- orthorhombic GeSc₂Se₅ (Imm2, #44): ML-r2SCAN+rVV10 shear modulus 24 GPa